Surrogate-model predictions

## cubic Li₂Te(111) with a hexagonal Mg(0001) overlayer
surrogate r2SCAN+rVV10 results
remark: this method failed a lab check: work of separation
work of separation per unit area: 0.37 J/m^2

## InSe(0001) [P6̄m2] with a trigonal MgI₂(0001) overlayer
surrogate r2SCAN+rVV10 results
work of separation per unit area: 0.23 J/m^2

## CsCl-type ErMg(100) with a tetragonal CoGa₃(001) overlayer
surrogate r2SCAN+rVV10 results
work of separation per unit area: 3.19 J/m^2

## cubic V₃Ge(110) with an orthorhombic CoGe₂(201) overlayer
surrogate r2SCAN+rVV10 results
work of separation per unit area: 4.42 J/m^2

## M'-type GdTaO₄(010) with a tetragonal TiGa₃(101) overlayer
surrogate r2SCAN+rVV10 results
remark: this method failed a lab check: work of separation
work of separation per unit area: 1.2 J/m^2

## rhombohedral KLaTe₂(0001) with a trigonal Co₂AlSi₂(0001) overlayer
surrogate r2SCAN+rVV10 results
remark: this method failed a lab check: work of separation
work of separation per unit area: 0.38 J/m^2

## I4/mmm Y2BiO2(001) on Pm-3m VIr3(111)
surrogate r2SCAN+rVV10 results
work of separation per unit area: 3.28 J/m^2

## Fm-3m Pt(111) on Pm-3n V3Si(100)
surrogate r2SCAN+rVV10 results
work of separation per unit area: 5.36 J/m^2

## Cmcm LaRh(010) on P4/mbm Nb3B2(111)
surrogate r2SCAN+rVV10 results
work of separation per unit area: 2.53 J/m^2

## orthorhombic Mo₂C(010) with a body-centered cubic Na(110) overlayer
surrogate r2SCAN+rVV10 results
work of separation per unit area: 1.77 J/m^2

## hexagonal Ti(101̄1) with a tetragonal Ta₂Ni(211) overlayer
surrogate r2SCAN+rVV10 results
work of separation per unit area: 4.6 J/m^2

## rhombohedral NaHoS₂(101̄4) with a hexagonal WC(101̄0) overlayer
surrogate r2SCAN+rVV10 results
remark: this method failed a lab check: work of separation
work of separation per unit area: 1.02 J/m^2

## cubic MgTe₂(100) with a monoclinic Zn₃Mo₂O₉(101) overlayer
surrogate r2SCAN+rVV10 results
work of separation per unit area: 0.56 J/m^2

## hexagonal Na₃Sb(101̄0) with a trigonal SrSb₂O₆(112̄0) overlayer
surrogate r2SCAN+rVV10 results
work of separation per unit area: 1.21 J/m^2

## Pd(001) on HfSi2(111) (C49 structure)
surrogate r2SCAN+rVV10 results
remark: this method has passed no lab check, and failed one on pairs that react
interface separation energy: 4.43 J/m^2

## cubic GaSb(100) with a tetragonal SrGa₄(112) overlayer
surrogate r2SCAN+rVV10 results
remark: this method failed a lab check: work of separation
work of separation per unit area: 1.21 J/m^2

## MgCu2-type YNi₂(110) with a tetragonal NbAs(001) overlayer
surrogate r2SCAN+rVV10 results
work of separation per unit area: 4.41 J/m^2

## cubic PrH₂(110) with an orthorhombic FeB(210) overlayer
surrogate r2SCAN+rVV10 results
work of separation per unit area: 2.02 J/m^2

## L12 VRh₃(100) with a hexagonal Ho(0001) overlayer
surrogate r2SCAN+rVV10 results
work of separation per unit area: 4.49 J/m^2

## trigonal ThCu₂P₂(0001) with a hexagonal NiSb(0001) overlayer
surrogate r2SCAN+rVV10 results
remark: this method failed a lab check: work of separation
work of separation per unit area: 2.85 J/m^2

## tetragonal ThOS(001) with a cubic Ba₃SnO(100) overlayer
surrogate r2SCAN+rVV10 results
remark: this method failed a lab check: work of separation
work of separation per unit area: 1.23 J/m^2

## P4/nmm ThOTe(001) on C2/m As2Te3(100)
surrogate r2SCAN+rVV10 results
work of separation per unit area: 0.24 J/m^2

## cubic AlAs(100) with a cubic NaCl(110) overlayer
surrogate r2SCAN+rVV10 results
work of separation per unit area: 0.67 J/m^2

## cubic YZn(110) with a tetragonal TiAl₃(101) overlayer
surrogate r2SCAN+rVV10 results
work of separation per unit area: 2.81 J/m^2

## Rh(001)/RhSi(001) (FeSi type) stack
surrogate r2SCAN+rVV10 results
remark: this method has passed no lab check, and failed one on pairs that react
interface separation energy: 4.05 J/m^2

## monoclinic YNbO₄(010) with a tetragonal Y₂BiO₂(101) overlayer
surrogate r2SCAN+rVV10 results
remark: this method failed a lab check: work of separation
work of separation per unit area: 1.1 J/m^2

## P4/mmm BaNb7O9(001) on Pm-3m Ti3InN(100)
surrogate r2SCAN+rVV10 results
work of separation per unit area: 3.29 J/m^2

## Pm-3m Ni3Ge(110) on P213 RuGe(100)
surrogate r2SCAN+rVV10 results
remark: this method failed a lab check: work of separation
work of separation per unit area: 3.96 J/m^2

## R-3c Ni3C(11-23) on Pm-3m YbIn(100)
surrogate r2SCAN+rVV10 results
work of separation per unit area: 3.04 J/m^2

## Li(110) on GeO2(110) (rutile structure)
surrogate r2SCAN+rVV10 results
remark: this method failed a lab check: a work of adhesion's change between two substrates
interface separation energy: 2.36 J/m^2

## tetragonal WO₃(001) with an orthorhombic ZnAs(100) overlayer
surrogate r2SCAN+rVV10 results
work of separation per unit area: 1.01 J/m^2

## trigonal Ta₂C(011̄1) with a hexagonal Tb(0001) overlayer
surrogate r2SCAN+rVV10 results
work of separation per unit area: 3.11 J/m^2